Values estimated by a neural network for materials that may not exist (not first-principles results):

Calculations on MgO(100) with a Pt₂Si(100) overlayer, fit 2 with ML-r2SCAN+rVV10 (remark: this method failed a lab check) yield a work of separation per unit area of 0.80 J/m2.

Calculations on R-3m Sb(0001) on P21/c As2S3(010) with ML-r2SCAN+rVV10 (remark: this method failed a lab check) yield a work of separation per unit area of 0.27 J/m2.

With ML-r2SCAN+rVV10, we obtain for Ag(110) with a Sn(101) overlayer (remark: this method failed a lab check) a work of separation per unit area of 1.66 J/m2.

With ML-r2SCAN+rVV10, we obtain for CaSb₂O₆(112̄0) with a PtSi(100) overlayer (remark: this method failed a lab check) a work of separation per unit area of 2.42 J/m2.

Calculations on TbMg(110) with a NaMgAs(001) overlayer with ML-r2SCAN+rVV10 (remark: this method failed a lab check) yield a work of separation per unit area of 0.75 J/m2.

With ML-r2SCAN+rVV10, we obtain for CdP₂(110) with a Ba₂MgWO₆(110) overlayer, fit 3 (remark: this method failed a lab check) a work of separation per unit area of 0.76 J/m2.

Calculations on Te₂O₅(101̄) with a PbClF(001) overlayer with ML-r2SCAN+rVV10 (remark: this method failed a lab check) yield a work of separation per unit area of 0.50 J/m2.

Calculations on AlAsO₄(0001) with a ZnGa₂O₄(111) overlayer with ML-r2SCAN+rVV10 (remark: this method failed a lab check) yield a work of separation per unit area of 2.82 J/m2.

Calculations on tetragonal GeO₂(110) with a Rb₂Se₃(110) overlayer with ML-r2SCAN+rVV10 (remark: this method failed a lab check) yield a work of separation per unit area of 0.61 J/m2.

Calculations on Sc₂S₃(001) with a ZrOS(110) overlayer with ML-r2SCAN+rVV10 (remark: this method failed a lab check) yield a work of separation per unit area of 1.13 J/m2.

With ML-r2SCAN+rVV10, we obtain for Sc₂Te₃(001) with a SrSe(100) overlayer (remark: this method failed a lab check) a work of separation per unit area of 0.57 J/m2.

Calculations on SrHfO₃(010) with a RuO₂(110) overlayer with ML-r2SCAN+rVV10 (remark: this method failed a lab check) yield a work of separation per unit area of 1.65 J/m2.

With ML-r2SCAN+rVV10, we obtain for hexagonal MoTe₂(0001) with a Hf₃Te₂(001) overlayer (remark: this method failed a lab check) a work of separation per unit area of 0.33 J/m2.

Calculations on La₂Pd₂O₅(100) with a DyCl₃(021) overlayer with ML-r2SCAN+rVV10 (remark: this method failed a lab check) yield a work of separation per unit area of 0.82 J/m2.

With ML-r2SCAN+rVV10, we obtain for cubic C(111) with a TiTe₂(0001) overlayer, fit 2 (remark: this method failed a lab check) a work of separation per unit area of 1.33 J/m2.

With ML-r2SCAN+rVV10, we obtain for orthorhombic AlGaAs₂(010) [wurtzite (10-10)] with a NaCl(110) overlayer, fit 3 (remark: this method failed a lab check) a work of separation per unit area of 0.55 J/m2.